Estimates, from a fitted model

For each compound: ML-estimated bandgap [eV]; ML-estimated Debye temperature [kelvin]; ML-estimated dielectric constant
C2/m MgH4(BrO)2: 6.29 259 6.5
EuGaP2O8 (I41/amd, no. 141): 3.29 465 8.8
Li2MoO3S: 3.12 319 6.1
Tl2AlGaSe4: 1.72 170 22.6
BaNb2P1.9As0.1O11: 3.49 430 25.9
AgInLi2PSb: 0.77 257 19.9
SnGeSb2Se5: 0.87 200 113
CoHgAs2O7: 2.70 313 9.7
Rb5CaCuBr9: 2.44 139 5.8
HfS1.89Te0.11 (P-3m1, no. 164): 1.49 230 27.4
Cu5C6Se6: 2.17 222 7.5
P321 Cs3Sb1.46Bi0.54Cl9: 2.81 147 11.6
Si0.06Ge0.94: 0.78 371 15.6
AgScCl4: 4.00 182 8.1
O8SrTiV2: 2.44 425 16.5
KSmSe2: 2.95 230 11.4